Rough figures, taken from calculations and perturbed at random.

In approximate DFT-r2SCAN, the shift of the band offsets (AlAs less GaAs) associated with Bi in place of As at the interface of AlAs on GaAs(001) (0.78×10¹⁴ per cm²) is about 0.0 eV.
Estimated metastable transition level below conduction band (+2/+1) for the Ga_{Si}–N_{O} complex in α-quartz SiO₂ (approximate DFT-HSE06): 7.10 eV.
Here the conduction offset (film less substrate) for F-43m ZnTe(110) on P21/c HfO2(10-1) is given by approximate r2SCAN+rVV10 with HSE06 band edges as -1.16 eV.
Our approximate DFT-r2SCAN estimate of the shift of the band offsets (InAs less GaSb) for Sc substituting for Ga at the InAs/GaSb(001) heterointerface (1.33 x 10^14 cm^-2) is -0.03 eV.
Evaluating the metastable transition level below conduction band (+6/+5) for the N_{O}–Ta_{Hf} complex in polar orthorhombic HfO₂ (Pca2₁) (remark: the host may rearrange around N_O–Ta_Hf(+6); N_O–Ta_Hf(+6) may not be converged) with approximate DFT-HSE06 gives 4.7 eV.
